Surrogate-model predictions for materials that may not exist (not first-principles results):

an ML model of a dielectric-dependent hybrid + spin-orbit coupling gives the BaTiO₃–PbSnO₃ heterointerface (substrate: BaSnO₃(001)) (remark: this method failed a lab check) a hole barrier from the first layer into the second of -0.12 eV.

an ML model of a dielectric-dependent hybrid + spin-orbit coupling predicts that the β-(AlₓGa₁₋ₓ)₂O₃ (x = 0.375)–β-AlInₓGa₁₋ₓO₃ (x = 0.5) heterointerface (substrate: β-Al₀.₇₅Ga₁.₂₅O₃(2̄01)) (remark: this method failed a lab check) has a hole barrier from the first layer into the second of -0.43 eV.

an ML model of a dielectric-dependent hybrid + spin-orbit coupling gives the KNbO₃–KTaₓNb₁₋ₓO₃ (x = 0.75) heterointerface (substrate: K₀.₅Na₀.₅NbO₃(001)) (remark: this method failed a lab check) a hole barrier from the first layer into the second of 0.15 eV.

an ML model of a dielectric-dependent hybrid + spin-orbit coupling gives the Ba₀.₅Sr₀.₅Sn₀.₅Ti₀.₅O₃–NaTaO₃ heterointerface (substrate: LaScO₃(001)) (remark: this method failed a lab check) a hole barrier from the first layer into the second of -0.16 eV.

an ML model of a dielectric-dependent hybrid + spin-orbit coupling gives β-Al1.25Ga0.75O3/β-In2O3 on β-Al0.75In0.5Ga0.75O3(001) (remark: this method failed a lab check) a hole barrier from the first layer into the second of -0.53 eV.

an ML model of a dielectric-dependent hybrid + spin-orbit coupling gives the PbHfO₃–YInO₃ heterointerface (substrate: SrHfO₃(001)) (remark: this method failed a lab check) a hole barrier from the first layer into the second of 0.68 eV.

an ML model of a dielectric-dependent hybrid + spin-orbit coupling predicts that the SrSnₓTi₁₋ₓO₃ (x = 0.25)–SrHfO₃ heterointerface (substrate: LaScO₃(001)) (remark: this method failed a lab check) has a hole barrier from the first layer into the second of 0.66 eV.

an ML model of a dielectric-dependent hybrid + spin-orbit coupling predicts that K0.5Na0.5Nb0.5Sb0.5O3/CaSnO3 on K0.5Na0.5Nb0.5Sb0.5O3(001) (remark: this method failed a lab check) has a hole barrier from the first layer into the second of 0.32 eV.

an ML model of a dielectric-dependent hybrid + spin-orbit coupling predicts that the KTaO₃–NaSbO₃ heterointerface (substrate: KTaO₃(001)) (remark: this method failed a lab check) has a hole barrier from the first layer into the second of 0.35 eV.

an ML model of a dielectric-dependent hybrid + spin-orbit coupling gives the PbTiO₃–Ca₀.₅Pb₀.₅Sn₀.₂₅Ti₀.₇₅O₃ heterointerface (substrate: Ba₀.₅Ca₀.₅Hf₀.₅Ti₀.₅O₃(001)) (remark: this method failed a lab check) a hole barrier from the first layer into the second of 0.04 eV.

an ML model of a dielectric-dependent hybrid + spin-orbit coupling predicts that the CaₓPb₁₋ₓZrO₃ (x = 0.5)–PbZrₓTi₁₋ₓO₃ (x = 0.25) heterointerface (substrate: Ba₀.₅Sr₀.₅HfO₃(001)) (remark: this method failed a lab check) has a hole barrier from the first layer into the second of -0.01 eV.

an ML model of a dielectric-dependent hybrid + spin-orbit coupling predicts that the β-(AlₓGa₁₋ₓ)₂O₃ (x = 0.375)–β-(AlₓIn₁₋ₓ)₂O₃ (x = 0.75) heterointerface (substrate: β-Ga₂O₃(2̄01)) (remark: this method failed a lab check) has a hole barrier from the first layer into the second of -0.06 eV.

an ML model of a dielectric-dependent hybrid + spin-orbit coupling predicts that the LaAlₓSc₁₋ₓO₃ (x = 0.75)–CaZrO₃ heterointerface (substrate: SrTiO₃(001)) (remark: this method failed a lab check) has a hole barrier from the first layer into the second of 0.40 eV.

an ML model of a dielectric-dependent hybrid + spin-orbit coupling gives the β-Al₁.₅In₀.₂₅Ga₀.₂₅O₃–β-Al₁.₂₅In₀.₅Ga₀.₂₅O₃ heterointerface (substrate: β-Ga₂O₃(001)) (remark: this method failed a lab check) a hole barrier from the first layer into the second of -0.19 eV.

an ML model of a dielectric-dependent hybrid + spin-orbit coupling predicts that the PbHfₓTi₁₋ₓO₃ (x = 0.75)–PbSnO₃ heterointerface (substrate: SrTiO₃(001)) (remark: this method failed a lab check) has a hole barrier from the first layer into the second of 0.45 eV.

an ML model of a dielectric-dependent hybrid + spin-orbit coupling predicts that the NaₓAg₁₋ₓNbO₃ (x = 0.5)–KTaₓNb₁₋ₓO₃ (x = 0.75) heterointerface (substrate: KTaO₃(001)) (remark: this method failed a lab check) has a hole barrier from the first layer into the second of 0.65 eV.

an ML model of a dielectric-dependent hybrid + spin-orbit coupling gives the LaₓY₁₋ₓScO₃ (x = 0.5)–BaSnO₃ heterointerface (substrate: Sr₀.₅Pb₀.₅SnO₃(001)) (remark: this method failed a lab check) a hole barrier from the first layer into the second of 0.55 eV.

an ML model of a dielectric-dependent hybrid + spin-orbit coupling gives KTa0.25Nb0.75O3/BaSnO3 on Ba0.5Pb0.5Hf0.25Sn0.75O3(001) (remark: this method failed a lab check) a hole barrier from the first layer into the second of 0.64 eV.

an ML model of a dielectric-dependent hybrid + spin-orbit coupling predicts that the β-Al₁.₂₅In₀.₂₅Ga₀.₅O₃–β-Al₀.₅In₀.₂₅Ga₁.₂₅O₃ heterointerface (substrate: β-Al₀.₇₅Ga₁.₂₅O₃(010)) (remark: this method failed a lab check) has a hole barrier from the first layer into the second of -0.26 eV.

an ML model of a dielectric-dependent hybrid + spin-orbit coupling gives NaNb0.25Ta0.75O3/Ba0.5Pb0.5TiO3 on Ba0.5Sr0.5HfO3(001) (remark: this method failed a lab check) a hole barrier from the first layer into the second of -0.52 eV.

an ML model of a dielectric-dependent hybrid + spin-orbit coupling gives the β-(AlₓGa₁₋ₓ)₂O₃ (x = 0.25)–β-LuₓIn₁₋ₓGaO₃ (x = 0.75) heterointerface (substrate: β-Ga₂O₃(2̄01)) (remark: this method failed a lab check) a hole barrier from the first layer into the second of -0.43 eV.

an ML model of a dielectric-dependent hybrid + spin-orbit coupling predicts that the β-(AlₓGa₁₋ₓ)₂O₃ (x = 0.75)–β-AlGaO₃ heterointerface (substrate: β-Ga₂O₃(001)) (remark: this method failed a lab check) has a hole barrier from the first layer into the second of -0.17 eV.

an ML model of a dielectric-dependent hybrid + spin-orbit coupling gives the β-Al₀.₅In₀.₂₅Ga₁.₂₅O₃–β-AlInₓGa₁₋ₓO₃ (x = 0.5) heterointerface (substrate: β-Al₀.₇₅Ga₁.₂₅O₃(2̄01)) (remark: this method failed a lab check) a hole barrier from the first layer into the second of -0.09 eV.

an ML model of a dielectric-dependent hybrid + spin-orbit coupling predicts that the SrTiₓGe₁₋ₓO₃ (x = 0.25)–CaZrO₃ heterointerface (substrate: CaTiO₃(001)) (remark: this method failed a lab check) has a hole barrier from the first layer into the second of 0.27 eV.

an ML model of a dielectric-dependent hybrid + spin-orbit coupling predicts that the SrGeO₃–BaₓPb₁₋ₓTiO₃ (x = 0.5) heterointerface (substrate: SrTiO₃(001)) (remark: this method failed a lab check) has a hole barrier from the first layer into the second of -0.95 eV.

an ML model of a dielectric-dependent hybrid + spin-orbit coupling gives the β-Ga₂O₃–β-(AlₓGa₁₋ₓ)₂O₃ (x = 0.125) heterointerface (substrate: β-Al₁.₅Ga₀.₅O₃(010)) (remark: this method failed a lab check) a hole barrier from the first layer into the second of -0.02 eV.

an ML model of a dielectric-dependent hybrid + spin-orbit coupling gives the SrZrO₃–AgTaₓNb₁₋ₓO₃ (x = 0.5) heterointerface (substrate: Ba₀.₅Sr₀.₅TiO₃(001)) (remark: this method failed a lab check) a hole barrier from the first layer into the second of -1.14 eV.

an ML model of a dielectric-dependent hybrid + spin-orbit coupling predicts that the β-(AlₓGa₁₋ₓ)₂O₃ (x = 0.375)–β-(InₓGa₁₋ₓ)₂O₃ (x = 0.125) heterointerface (substrate: β-Al₁.₅Ga₀.₅O₃(010)) (remark: this method failed a lab check) has a hole barrier from the first layer into the second of -0.01 eV.

an ML model of a dielectric-dependent hybrid + spin-orbit coupling predicts that BaSn0.25Ti0.75O3/PbTiO3 on NaTa0.5Sb0.5O3(001) (remark: this method failed a lab check) has a hole barrier from the first layer into the second of -1.31 eV.

an ML model of a dielectric-dependent hybrid + spin-orbit coupling predicts that the β-AlGaO₃–β-AlₓIn₁₋ₓGaO₃ (x = 0.75) heterointerface (substrate: β-Al₀.₂₅In₀.₂₅Ga₁.₅O₃(010)) (remark: this method failed a lab check) has a hole barrier from the first layer into the second of -0.01 eV.

an ML model of a dielectric-dependent hybrid + spin-orbit coupling gives the β-AlₓIn₁₋ₓGaO₃ (x = 0.5)–β-Al₀.₅In₀.₂₅Ga₁.₂₅O₃ heterointerface (substrate: β-In₀.₂₅Ga₁.₇₅O₃(010)) (remark: this method failed a lab check) a hole barrier from the first layer into the second of 0.09 eV.

an ML model of a dielectric-dependent hybrid + spin-orbit coupling predicts that Sr0.5Pb0.5SnO3/BaZr0.25Ti0.75O3 on KNbO3(001) (remark: this method failed a lab check) has a hole barrier from the first layer into the second of 0.52 eV.